Cd₀.₃₁₂₅Zn₀.₆₈₇₅Se/Zn₀.₅₆₂₅Cd₀.₄₃₇₅Se₀.₇₅Te₀.₂₅ heterojunction (substrate: Ge(110)); ML-HSE06 + SOC (remark: this method failed a lab check); hole barrier from the first layer into the second -0.49 eV
SmMoO4F (space group C2/m), (010) surface; an ML model of the study of adsorption in HSE06 (starting from r²SCAN's structures); adsorption energy of H by HSE06 0.35 eV
K₂BaLu₂Ge₂Se₉ (space group Pmmn); ML-HSE06; estimated band gap 2.35 eV
KTiOF₃ (space group P2₁); ML-r²SCANh; estimated band gap 4.71 eV